Output of a DFT surrogate for possibly hypothetical materials:

Within ML-r2SCAN with HSE06 band edges, a hydrogen interstitial in trigonal RuGeO3 (P-31m, no. 162) (at the defect's most favorable μ limit) (remark: further charges may be stable) is found to have a formation energy ΔEf with the Fermi level at the center of the bandgap of 1.59 eV.
The cadmium self-interstitial in cubic Cd9MgBa2Se12 (P-43m, no. 215) (at the defect's most favorable μ limit) was studied in ML-r2SCAN+rVV10 with HSE06 band edges (remark: further charges may be stable), where its formation energy ΔEf with the Fermi level at the center of the bandgap equals 0.28 eV.
The sulfur self-interstitial in monoclinic C5H3BrN2S (P21/c, no. 14) (at the defect's most favorable μ limit) was studied in ML-r2SCAN with HSE06 band edges (remark: further charges may be stable), where its formation energy ΔEf with the Fermi level at the center of the bandgap equals 0.81 eV.
Within an ML model of the study of a defect (r2SCAN, against HSE06's band edges), substitutional sulfur on the iodine site in triclinic Al16P8I13Br11 (P1, no. 1) (remark: further charges may be stable) is found to have a defect formation energy at mid-gap under the most favorable growth conditions of 0.79 eV.
Within an ML model of the study of a defect (r2SCAN, against HSE06's band edges), a phosphorus interstitial in cubic Ge (Fd-3m, no. 227) (remark: further charges may be stable) is found to have a defect formation energy at mid-gap under the most favorable growth conditions of 3.31 eV.
Within an ML model of the study of a defect (r2SCAN, against HSE06's band edges), a chlorine interstitial in hexagonal CdTe (P63mc, no. 186) (remark: further charges may be stable) is found to have a defect formation energy at mid-gap under the most favorable growth conditions of 1.55 eV.
A selenium-on-silicon antisite defect in monoclinic SnSiSe3 (Cc, no. 9) (at the defect's most favorable μ limit) was studied in ML-r2SCAN with HSE06 band edges (remark: further charges may be stable), where its formation energy ΔEf with the Fermi level at the center of the bandgap equals 1.72 eV.
A magnesium interstitial in tetragonal In3AgSb2Te2 (P-4m2, no. 115) was studied in an ML model of the study of a defect (r2SCAN+rVV10, against HSE06's band edges) (remark: further charges may be stable), where its defect formation energy at mid-gap under the most favorable growth conditions equals 1.32 eV.
Within ML-r2SCAN with HSE06 band edges, substitutional fluorine on the oxygen site in monoclinic TiSnO4 (P2/c, no. 13) (at the defect's most favorable μ limit) (remark: further charges may be stable) is found to have a formation energy ΔEf with the Fermi level at the center of the bandgap of -0.84 eV.
Within ML-r2SCAN with HSE06 band edges, interstitial Br in Be2Si2AsP3 (C2) (in the growth that favours it most) (remark: further charges may be stable) is found to have a formation energy ΔEf with the Fermi level at the center of the bandgap of 5.20 eV.
Within ML-r2SCAN+rVV10 with HSE06 band edges, the cobalt self-interstitial in monoclinic SnCo2CdBe3Te8 (C2/m, no. 12) (at the defect's most favorable μ limit) (remark: further charges may be stable) is found to have a formation energy ΔEf with the Fermi level at the center of the bandgap of 1.52 eV.
Substitutional manganese on the yttrium site in tetragonal AlYAg2Se4 (I-4, no. 82) (at the defect's most favorable μ limit) was studied in ML-r2SCAN+rVV10 with HSE06 band edges (remark: further charges may be stable), where its formation energy ΔEf with the Fermi level at the center of the bandgap equals 0.01 eV.
Substitutional nitrogen on the phosphorus site in tetragonal CdMgGe2P4 (I-4, no. 82) was studied in an ML model of the study of a defect (r2SCAN, against HSE06's band edges) (remark: further charges may be stable), where its defect formation energy at mid-gap under the most favorable growth conditions equals 1.81 eV.
An iridium-on-gold antisite defect in rhombohedral IrAuO2 (R-3m, no. 166) (at the defect's most favorable μ limit) was studied in ML-r2SCAN with HSE06 band edges (remark: further charges may be stable), where its formation energy ΔEf with the Fermi level at the center of the bandgap equals 2.17 eV.
Within an ML model of the study of a defect (r2SCAN+rVV10, against HSE06's band edges), a gallium interstitial in rhombohedral NdTlTe2 (R-3m, no. 166) (remark: further charges may be stable) is found to have a defect formation energy at mid-gap under the most favorable growth conditions of 1.46 eV.
Substitutional nitrogen on the selenium site in rhombohedral InScSe2 (R-3m, no. 166) was studied in an ML model of the study of a defect (r2SCAN+rVV10, against HSE06's band edges) (remark: further charges may be stable), where its defect formation energy at mid-gap under the most favorable growth conditions equals 0.72 eV.
Within ML-r2SCAN+rVV10 with HSE06 band edges, a hydrogen interstitial in tetragonal ordered MgTe0.5Se0.5 (I-42d, no. 122) (at the defect's most favorable μ limit) (remark: further charges may be stable) is found to have a formation energy ΔEf with the Fermi level at the center of the bandgap of 1.93 eV.
Mg on Al's site in Al4SnO7 (Pmn21) (in the growth that favours it most) was studied in ML-r2SCAN with HSE06 band edges (remark: further charges may be stable), where its formation energy ΔEf with the Fermi level at the center of the bandgap equals 1.00 eV.
Within ML-r2SCAN with HSE06 band edges, Mg on Ga's site in InGaP2 (R3m) (in the growth that favours it most) (remark: further charges may be stable) is found to have a formation energy ΔEf with the Fermi level at the center of the bandgap of 0.17 eV.
The magnesium self-interstitial in orthorhombic HfMgF6 (Cmme, no. 67) (at the defect's most favorable μ limit) was studied in ML-r2SCAN with HSE06 band edges (remark: further charges may be stable), where its formation energy ΔEf with the Fermi level at the center of the bandgap equals -1.98 eV.
Ga vacancy in MgGe(GaO3)2 (R-3) (in the growth that favours it most) was studied in ML-r2SCAN with HSE06 band edges (remark: further charges may be stable), where its formation energy ΔEf with the Fermi level at the center of the bandgap equals 4.52 eV.
Within an ML model of the study of a defect (r2SCAN, against HSE06's band edges), a hydrogen interstitial in monoclinic Ti2Gd3NaSb2O14 (C2/m, no. 12) (remark: further charges may be stable) is found to have a defect formation energy at mid-gap under the most favorable growth conditions of 0.00 eV.
Within an ML model of the study of a defect (r2SCAN, against HSE06's band edges), interstitial H in AgAlSi2As4 (I-4) (remark: further charges may be stable) is found to have a defect formation energy at mid-gap under the most favorable growth conditions of 1.67 eV.
Within an ML model of the study of a defect (r2SCAN+rVV10, against HSE06's band edges), N on Te's site in CdZnTe2 (I-42d) (remark: further charges may be stable) is found to have a defect formation energy at mid-gap under the most favorable growth conditions of 2.14 eV.